Predictions of a model fitted to DFT for real and hypothetical materials:

Calculations on Zr11Nb2Sn8Mo in P-31m with ML-r2SCAN yield an estimated band gap E_g of 0.00 eV.